Estimates, from a fitted model

# ML-estimated elastic stiffness constant C12 [gigapascals]
CaLaGa3Br2Cl12 is 11.2
PSb is 27.3
Fd-3m Ba0.7Al2.3O4 is 79
Sr(HO)2 is 29.1
SrI is 6.8
Ti3Sb5.46Se1.54 is 37.5
Fe0.1Co0.9 is 131
LuNi2O2H is 118
As10.3Ni2.7 (R-3m, No. 166) is 52
Mn0.018Co0.982H2O2 is 57
Ce3Ni is 18.2
Tb2Ti2S7 (Fd-3m, No. 227) is 54
In0.8Al0.2N (P6_3mc, No. 186) is 107
GaPdO3 is 147